Compound & Space group & System & Functional & Formation energy [eV] \\
\hline
Ba10As3P3 & P-1, no. 2 & neutral As vacancy (V_As), As-rich & ML-r2SCAN+rVV10 & 3.5 \\